Estimates, from a fitted model

# ML-estimated low-frequency dielectric constant; ML-estimated atomic volume [Å³]; ML-estimated Debye temperature Θ_D [K]
CsAsH4O2N2 | 5.9 13.3 245
Na2Zn5P4O16 (P-1, no. 2) | 7.7 12.6 401
ZrLuTaO6 | 23 12.1 448
TaS2F | 32 20 230
LiBaAsO4 | 10 14.5 361
KDyTeMoO8 | 11 14.7 306
Ti0.25Zr0.25Hf0.25Sn0.25O1.88Cl0.12 | 33 12.7 427
Rb6Mn2Si8Pb6O27 | 11 16.5 292
Hf1.5Ti0.5O4 | 26 11.3 474
NdTiGaO5 | 27 12.3 485
Ag3AsSe0.04S2.96 (R3c, no. 161) | 22 21 137
NaMg0.9Zn0.1VO4 | 8 12.2 532
Mn2NiWO6 | 19 11.0 419
Ba3ZnNb2S9 | 35 24 264
ZnH6C4TeNO5 | 5.3 11.5 250
PtBaO3 | 15 14.8 259
Ca0.71Eu0.29ZrO3 (Pnma, no. 62) | 29 13.1 551
Zn0.84Mn0.16Fe2O4 | 16 10.7 534
Ca2ZnSi2Se7 | 11 25 243
MgN2O6 | 4.5 12.0 355
Pb2PdF6 | 12 15.6 214
PH8CNO3 | 4.7 8.5 357
As2CuO6 | 10 10.1 504
Pt3C2I8 | 7.1 33 109